Surrogate-model predictions

Compound; Space group; Case; Functional; Remark; Result
monoclinic HfO2; P21/c; (Y_Hf + P_Hf) complex; ML-estimated HSE06; -; complex binding energy (positive means attraction) for neutral defects 4.37 eV
monoclinic ZrO2; P21/c; (Fe_i + Cd_Zr) complex; ML-HSE06; shallow levels aren't counted; transition level ε(2+/1+) measured from the VBM 0.53 eV
diamond-cubic Si; -; diffusion of the Ga_Si-Va_Si complex, doubly negative; surrogate r²SCAN; -; migration barrier 1.2 eV
zircon-type HfSiO4; -; (Ti_Hf + K_Si) complex; surrogate HSE06; -; complex binding energy (positive means attraction) for (K_Si–Ti_Hf)^{1+} from K_Si^{1+} + Ti_Hf^{0} 1.31 eV
α-quartz SiO2; -; N_i diffusion, singly positive; estimated HSE06; -; migration barrier 1.68 eV
beta-Ga2O3; C2/m; (Sb_Ga + Cl_O) complex; surrogate HSE06; -; complex binding energy (positive means attraction) for neutral defects 0.05 eV
MgO; Fm-3m; As on O's site next to N on O's site; estimated HSE06; -; complex binding energy (positive means attraction) for (As_O–N_O)^{3+} from As_O^{2+} + N_O^{1+} 2.2 eV
antiferrodistortive SrTiO3; -; (Fe_i + Y_Sr) complex; ML-HSE06; shallow levels aren't counted; transition level ε(2+/1+) measured from the VBM 3.24 eV